Estimates, from a fitted model

We take the ML-estimated formation enthalpy of Tb<sub>2</sub>NCl<sub>3</sub> to be -2.4 eV/at..
We take the ML-estimated Debye temperature of RbBaF3 to be 268 K.
We take the ML-estimated direct gap of Yb(InS<sub>2</sub>)<sub>3</sub> to be 1.1 electron volts.
We take the ML-estimated highest optical mode frequency of MoSn to be 252 cm⁻¹.